Estimated by a model fitted to DFT

According to estimated r2SCAN+rVV10, Cs(111) on a BaAgSb(0001) substrate (remark: this method failed a lab check: work of separation) has a work of separation of 0.52 J/m².
At the estimated r2SCAN+rVV10 level, Pm-3m HfIr3(100) on R-3m Al4C3(0001) (remark: this method failed a lab check: work of separation) shows a work of separation of 3.34 J/m².
At the estimated r2SCAN+rVV10 level, Pd$_{7}$Se$_{2}$(100) on a ScRh$_{3}$(111) substrate shows a work of separation of 3.16 J/m².
According to estimated r2SCAN+rVV10, YB$_{12}$(110) on a VTc(110) substrate has a work of separation of 5.37 J/m².
According to estimated r2SCAN+rVV10, CoSi(100) on a SrGa$_{4}$(103) substrate has a work of separation of 2.25 J/m².
At the estimated r2SCAN+rVV10 level, CoSn$_{2}$(101) on a Cr$_{2}$AlC(10-10) substrate shows a work of separation of 1.83 J/m².
At the estimated r2SCAN+rVV10 level, Pd(111) on a HfMo$_{2}$(111) substrate shows a work of separation of 5.33 J/m².
According to estimated r2SCAN+rVV10, Y(0001) on La2SiO5(100) (X1 oxyorthosilicate structure) (remark: this method failed a lab check: a work of adhesion's change between two substrates) has a work of separation of 1.42 J/m².
At the estimated r2SCAN+rVV10 level, Pnma ZrGe(001) on Pm-3m ZrRu(100) shows a work of separation of 3.85 J/m².
At the estimated r2SCAN+rVV10 level, PtTe(0001) on a PdCoO$_{2}$(01-12) substrate shows a work of separation of 0.83 J/m².
According to estimated r2SCAN+rVV10, TaNi$_{3}$(001) on a tetragonal YSi$_{2}$(101) substrate has a work of separation of 3.62 J/m².
At the estimated r2SCAN+rVV10 level, NiAl(110)/HfSi(210) (FeB type) (remark: this method has passed no lab check, and failed one on pairs that react) shows a work of separation of 2.89 J/m².
At the estimated r2SCAN+rVV10 level, VH$_{2}$(110) on a Li(110) substrate shows a work of separation of 1.66 J/m².
According to estimated r2SCAN+rVV10, Pbcn AlTaO4(010) on F-43m ScAuSn(100) has a work of separation of 1.73 J/m².
At the estimated r2SCAN+rVV10 level, CuAu(101) on a RbAu(100) substrate (remark: this method failed a lab check: work of separation) shows a work of separation of 1.3 J/m².
At the estimated r2SCAN+rVV10 level, C2/m As2Te3(100) on Fm-3m CaS(100) shows a work of separation of 0.27 J/m².
At the estimated r2SCAN+rVV10 level, Fm-3m ScSb(100) on Pm-3m Ni3Ge(111) shows a work of separation of 2.22 J/m².
According to estimated r2SCAN+rVV10, La$_{4}$Ti$_{3}$O$_{12}$(01-12) on a BaSb$_{2}$O$_{6}$(11-20) substrate has a work of separation of 1.33 J/m².
At the estimated r2SCAN+rVV10 level, V$_{3}$B$_{2}$(201) on a ZnCr$_{2}$O$_{4}$(110) substrate (remark: this method failed a lab check: work of separation) shows a work of separation of 3.18 J/m².
According to estimated r2SCAN+rVV10, TaMoN(001) on an AlP(110) substrate (remark: this method failed a lab check: work of separation) has a work of separation of 0.98 J/m².
According to estimated r2SCAN+rVV10, ThRh$_{3}$(100) on a MgSiAs$_{2}$(001) substrate (remark: this method failed a lab check: work of separation) has a work of separation of 4.28 J/m².
At the estimated r2SCAN+rVV10 level, LaLuO$_{3}$(100) on a Na$_{2}$S(110) substrate shows a work of separation of 0.89 J/m².
According to estimated r2SCAN+rVV10, C2/m TaAs2(20-1) on Fm-3m KBr(100) (remark: this method failed a lab check: work of separation) has a work of separation of 0.33 J/m².
According to estimated r2SCAN+rVV10, Pnnm RuAs2(001) on P-62m SrAs(10-10) has a work of separation of 1.71 J/m².
According to estimated r2SCAN+rVV10, P-4m2 Ga2AsP(001) [zincblende (100)] on P-4m2 AlInP2(001) [zincblende (100)] has a work of separation of 2.8 J/m².
According to estimated r2SCAN+rVV10, CaTi$_{2}$O$_{4}$(010) on a Hf$_{2}$N$_{2}$S(01-11) substrate (remark: this method failed a lab check: work of separation) has a work of separation of 2.08 J/m².
At the estimated r2SCAN+rVV10 level, YGe(010) on a TiO$_{2}$(100) [P4$_{2}$/mnm] substrate (remark: this method failed a lab check: work of separation) shows a work of separation of 1.69 J/m².
According to estimated r2SCAN+rVV10, Nb$_{3}$B$_{4}$(001) on a Sm(0001) substrate has a work of separation of 3.24 J/m².
At the estimated r2SCAN+rVV10 level, Fm-3m Al(111) on Pnma PtSi(100) shows a work of separation of 2.4 J/m².
At the estimated r2SCAN+rVV10 level, Zn(0001) on a NbGa$_{3}$(101) substrate shows a work of separation of 2.08 J/m².
At the estimated r2SCAN+rVV10 level, Be(0001)/NaTaO$_{3}$(001) (orthorhombic perovskite type) (remark: this method failed a lab check: a work of adhesion's change between two substrates) shows a work of separation of 0.88 J/m².
At the estimated r2SCAN+rVV10 level, SrTl(100) on a HfW$_{2}$(100) substrate shows a work of separation of 2.85 J/m².